Estimates, from a fitted model

TmSbO4 (ML-estimated Poisson's ratio ν: 0.31)